Formula, Symmetry, Case, Method, Remark, Result
β-Al0.25In0.25Ga1.5O3/β-(Al0.375Ga0.625)2O3 on β-Al0.5In0.25Ga1.25O3(001), -, -, an ML model of a dielectric-dependent hybrid+SOC, this method failed a lab check, Ev(β-Al0.25In0.25Ga1.5O3) - Ev(β-Al0.75Ga1.25O3) 0.05 eV
calcium beryllium cadmium oxide Ca9Be2CdO12, Cc, -, ML-PBE0, -, estimated band gap 5.45 eV
K4CdO3, Cc, "neutral O vacancy, O-rich", ML-r²SCAN, -, formation energy E_f 3.05 eV
scandium trialuminide (111)/hafnium germanate (001) (scheelite type) interface, -, -, ML-r2SCAN+rVV10 with HSE06 band edges, -, n-type Schottky barrier height 1.65 eV
Ca-La-Pd-Ga compound CaLaPd4Ga2, P-6m2, (10-11) facet, ML-r²SCAN, -, surface energy per unit area 1.12 J/m^2
Zr-Ir-Zn compound Zr2IrZn, Pmc2_1, (102) facet, ML-r²SCAN, -, H adsorption energy (r2SCAN) -0.99 eV
Y5Ge3 on β-Ga2O3(100), -, -, ML-r2SCAN with HSE06 band edges, this method failed a lab check, n-type Schottky barrier height 0.06 eV
InGaAs (In fraction 0.6875)/SiGe (Ge fraction 0.3125) on GaAs(001), -, -, ML-HSE06+SOC, this method failed a lab check, Ev(In0.6875Ga0.3125As) - Ev(Si0.6875Ge0.3125) 0.16 eV
chromium(110)/calcium molybdate (112) (scheelite type) interface, -, -, ML-r2SCAN+rVV10, this method failed a lab check, reversible work per unit area to separate the interface into two free surfaces 1.65 J/m^2
CaCu4Fe7O19Pd2, R-3m, -, ML-r2SCAN+U, -, E_form -1.37 eV/atom
amorphous As18Si5Se62Te15, -, -, ML-r2SCAN+D3, a learned potential made the glass, estimated bandgap without tail states 1.46 eV
F16O4PbSrV4, P-1, -, ML-HSE06, -, estimated band gap 4.62 eV
C4Ho4Si(011), I222, from the bulk band edges, ML-r²SCAN, 4f levels left out, VBM depth below vacuum 3.22 eV
CoIn13LuNi3Si, R3c, -, ML-r2SCAN+rVV10, -, estimated band gap 0.00 eV
MgFe6, R-3m, (10-17) surface, ML-RPBE, -, adsorption energy of CO calculated with the RPBE functional -1.64 eV
AlSb, P63mc, Mg on Al's site, ML-r2SCAN+rVV10 with HSE06 band edges, further charges may be stable, (-1/0) defect level above the top of the valence band 0.04 eV
Hf3Tl/amorphous hafnium oxide stack, -, -, ML-r²SCAN, a learned potential made the glass, unrelaxed Wad 2.82 J/m^2
MgSeTe (Te fraction 0.8125)/CdMgTe (Cd fraction 0.5625) on MgTe(110), -, -, ML-HSE06+SOC, this method failed a lab check, Ec(Cd0.5625Mg0.4375Te) - Ec(MgSe0.1875Te0.8125) -0.29 eV
nickel cobalt chromium selenide NiCoCr4Se8, F-43m, -, ML-r²SCAN, -, hole effective mass mp* 1.20 m₀
Ba22Ga7O24Sb7Ti, P312, -, ML-r²SCAN, -, E_form -2.39 eV/atom
CoNi4Sb4Te, Cmcm, -, ML-HSE06, -, estimated band gap 0.00 eV
Ta5WC3, P3m1, "neutral Ta vacancy, Ta-rich", ML-r²SCAN, -, formation energy E_f 3.50 eV
copper aluminum tin oxide Cu13Al2SnO16, I-42m, (111) facet, ML-r²SCAN, -, surface energy per unit area 0.89 J/m^2
Al4CaCo3Ni18Ta, I4/mmm, -, ML-r²SCAN, -, shear elastic modulus 89 GPa
1L-GaS on a titanium(10-11) electrode, -, -, ML-r2SCAN+rVV10, -, work per unit area to rigidly separate the interface 6.29 J/m^2
hafnium rhenium oxide HfRe3O8, Ia-3, -, ML-HSE06, -, ε(0) 20.2
Sr-Cu-Ag compound Sr8CuAg2, Cm, -, ML-r²SCAN, -, E_form -0.05 eV/atom
ZnMoO4, C2/m, -, ML-r2SCAN+rVV10, -, incompressibility 101 GPa
Y6Ni2Bi, Immm, -, ML-r²SCAN, -, plasma frequency ωp 1.50 eV
Y3Ag3Bi2Se8, P63mc, -, ML-r2SCAN+rVV10, -, plasma frequency ωp 1.03 eV
hafnium zirconium germanide HfZr3Ge2, C2/c, -, ML-r²SCAN, -, incompressibility 128 GPa
Al14Fe7Nb7Ta5W11(0001), P3m1, -, ML-r²SCAN, -, WF 4.18 eV